Values estimated by a neural network for known or invented materials (not calculations):

Compound  Space group  Case  Method  Remark  Formation energy with Fermi level in mid gap [eV]
orthorhombic germania  Pbcn, no. 60  interstitial Ge, growth conditions giving the lowest defect formation energy  ML-r2SCAN with HSE06 band edges  further charges may be stable  2.06
Cs6Ca6Np3Ge2MoS25  C2/m  In on Np's site, in the growth that favours it most  ML-r2SCAN+rVV10 with HSE06 band edges  further charges may be stable  1.15